Estimates, from a fitted model

Columns: ML-estimated energy gap [electron volts]; ML-estimated Debye characteristic temperature [K]; ML-estimated melting temperature T_m [kelvin]; ML-estimated bulk modulus K [gigapascals]
AgBi0.92Sb0.08S2: 1.00, 180, 998, 48.6
Al0.27Ga0.73P: 2.34, 460, 1736, 87
Sr10Si16(B2O17)3: 7.42, 570, 1732, 103
Zn0.43Cu0.57Tl6Te2O10: 2.31, 190, 941, 45.8
Bi2MoBr2O11: 3.10, 240, 801, 44.5
Eu3As6N8O6: 2.16, 330, 1165, 70
KTa0.01Nb0.99H3NO3: 3.84, 320, 845, 30.0
KLi2VSe4 (Ama2): 1.59, 180, 920, 19.0
HoFe0.48W0.52O3: 0.92, 380, 1944, 166
Pr3TeO5.97N0.03Cl3: 3.56, 320, 1613, 88
Ca3.41Tm0.59Bi3: 0.30, 190, 1627, 41.3
CuSbInTe1.25O1.75: 0.74, 200, 1005, 52
KSrSnAg5Se6: 1.19, 170, 1135, 39.6
LiTa3(TeO6)2: 4.11, 340, 1454, 82
Sr2EuAs2: 1.04, 230, 1799, 39.2
Ni0.6Pt0.4O: 1.69, 380, 1728, 211
TmMn6V3N10: 1.00, 520, 1851, 153
Li4.15Mn0.85TeO6: 3.03, 540, 1353, 97
BeH8S0.98Se0.02O8: 7.21, 380, 466, 21.6
MgPbN2: 1.32, 370, 1364, 109
Ba9Hf3Ge2Se19: 1.69, 200, 1528, 39.3
Tb0.99Gd0.01In3S6: 1.15, 270, 1342, 72
Rb2Cd3BN2Cl5: 3.52, 170, 818, 23.4
Ag0.65Bi0.45I1.25Cl0.75: 1.75, 120, 638, 19.7
Cs3Ta2AsSe11: 1.48, 140, 957, 16.5
Cs2Mn5Ge7O20: 3.59, 390, 1467, 86
Ho0.63Tb0.37N: 1.57, 470, 2775, 174
CsHfCuS3: 1.62, 220, 1430, 41.6
VCdAgS4: 1.37, 210, 1029, 37.3
Y4Fe(SbS5)2: 1.00, 290, 1392, 62
LaRh0.97Cu0.03O3: 1.21, 390, 1998, 166
Sn2SbSe0.16S1.84I3: 1.59, 150, 673, 19.9